- tetragonal HfH₂(101)/cubic CsPbCl₃(100) junction: ML-r2SCAN+rVV10 d_min (film–substrate) 2.5 Å
- Au₂RhTe₂ [Ibam]: ML-r²SCAN cohesive energy with SOC 3.4 eV atom⁻¹
- La3VO7 [P212121]: ML-r2SCAN+U and HSE06 highest piezoelectric d constant for shear deformation 9 pC/N
- BiInO₃ [R-3]: ML-r2SCAN + spin-orbit coupling hole-band spin splitting 0.0 meV
- Ca₈Ni₃Ag₃As₄Pd₇ [P-4m2]: ML-r²SCAN reflectance at a wavelength of 650 nm 51 %
- C₂₄H₂₀BRb [I-42m]: ML-r2SCAN+rVV10 and r2SCAN highest longitudinal-optic (LO) polar mode frequency 3144 cm⁻¹
- Ca2MgSbAs [Cmc21], at 300 K: ML-r2SCAN+rVV10 phonon frequency at which cumulative κ_lat reaches 50% of the total 47 cm⁻¹
- CaYSe₂ [R-3m]: ML-r²SCAN real part ε1 of the complex permittivity for 633 nm light 0
- IrGaAl2 [I4/mmm]: ML-r²SCAN largest intraband plasma frequency 5.0 eV
- KHB3S2 [P21/c]: ML-r²SCAN vibrational free energy F_vib at T = 1000 K -150 meV/atom
- La₈Ni₃CoO₁₆ [C2/m]: ML-r²SCAN E(lowest non-FM order) − E(FM) -99 meV per magnetic atom
- Cr₄Si [R-3m]: ML-r²SCAN E(lowest non-FM order) − E(FM) -269 meV per magnetic atom
- HCrB [Pnma]: ML-r²SCAN transverse acoustic velocity 5.3 km s⁻¹
- HfTl₈Sn₇Sb₈O₄₈ [P312]: ML-HSE06 estimated SOC-corrected band gap 1.9 eV
- FrAg₂I₃ [P-6]: ML-r2SCAN+rVV10 splitting between the lowest and second-lowest conduction bands 1.2 eV
- CuInOTe [P4/nmm]: ML-r²SCAN absorptive part of the interband relative permittivity at 1.5 eV 3.8